Surrogate-model predictions for materials that may not exist (not simulated directly)

Calculations on rhombohedral Ba2AmSbO6 (space group R-3) with ML-r2SCAN meta-GGA yield an average volume per atom of 15.5 Å^3/atom.